A fitted model's guesses.

Task: estimate the ML-r²SCAN+rVV10 with HSE06 band edges result for the cubic MgSe2(100)/tetragonal potassium tetrachloropalladate(II) (111) interface, lattice match 2.
Answer: valence band lineup (film measured from the substrate) 1.66 eV

Q: What does ML-DFT-HSE06 give for the (0 0 1) surface of Br1 H1 O1 Sn1 [No. 12] (from the bulk band edges)?
A: The valence band maximum below the vacuum level is 6.09 eV.

Q: What does ML-r²SCAN+U give for Vac_O (q = 0) in double perovskite Ba2CaMoO6 (O-rich)?
A: The ΔEf is 4.85 eV.

Task: estimate the ML-r²SCAN+rVV10 result for C9H17NO3 [No. 15].
Answer: formation energy per atom -0.33 eV per atom